Surrogate-model predictions

Within surrogate r2SCAN+rVV10, a film of In (101) on WSi-terminated W₅Si₃ (110) (remark: this method has passed no lab check, and failed one on pairs that react) is found to have a work of separation of 2.55 J m-2.
tetragonal PdHg (110) deposited on cubic Na₂S (110) was studied in surrogate r2SCAN+rVV10 (remark: this method failed a lab check: work of separation), where its work of separation equals 0.69 J m-2.
Within surrogate r2SCAN+rVV10, cubic Rb₂Te (111) deposited on orthorhombic CaNb₂O₄ (010) is found to have a work of separation of 1.04 J m-2.
Within surrogate r2SCAN+rVV10, cubic TbHg (100) deposited on α-Ti₃AlC₂ (0001) is found to have a work of separation of 3.17 J m-2.
Within surrogate r2SCAN+rVV10, C2/c Cu6Sn5(001) on Fm-3m ScS(100) is found to have a work of separation of 1.1 J m-2.
a film of CuAu (101) on VC (001) was studied in surrogate r2SCAN+rVV10 (remark: this method has passed no lab check, and failed one on pairs that react), where its work of separation equals 1.95 J m-2.
Within surrogate r2SCAN+rVV10, WC-type MoP (0001) deposited on hexagonal Ho (101̄1) is found to have a work of separation of 3.94 J m-2.
Within surrogate r2SCAN+rVV10, cubic Ir (100) deposited on orthorhombic CoGe₂ (111) is found to have a work of separation of 4.51 J m-2.
a film of V (110) on LiCl (001) was studied in surrogate r2SCAN+rVV10 (remark: this method failed a lab check: a work of adhesion's change between two substrates), where its work of separation equals 0.46 J m-2.
monoclinic TaSb₂ (001) deposited on rhombohedral ZnSnF₆ (011̄2) was studied in surrogate r2SCAN+rVV10 (remark: this method failed a lab check: work of separation), where its work of separation equals 1.99 J m-2.
Within surrogate r2SCAN+rVV10, a film of Ta (110) on N-terminated Ti₃AlN (001) (remark: this method has passed no lab check, and failed one on pairs that react) is found to have a work of separation of 3.81 J m-2.
Within surrogate r2SCAN+rVV10, monoclinic Ni₃Sn₄ (100) deposited on fcc Ni (111) is found to have a work of separation of 3.11 J m-2.
Within surrogate r2SCAN+rVV10, a film of Mg (0001) on ZrSiO₄ (100) (remark: this method failed a lab check: a work of adhesion's change between two substrates) is found to have a work of separation of 0.94 J m-2.
Within surrogate r2SCAN+rVV10, L10 MnPt (101) deposited on tetragonal Ca₄Sb₂O (001) (remark: this method failed a lab check: work of separation) is found to have a work of separation of 1.34 J m-2.
orthorhombic Co₂Si (001) deposited on cubic DyH₂ (111) was studied in surrogate r2SCAN+rVV10, where its work of separation equals 2.46 J m-2.
cubic TaN (100) deposited on hexagonal VB₂ (101̄1) was studied in surrogate r2SCAN+rVV10, where its work of separation equals 3.17 J m-2.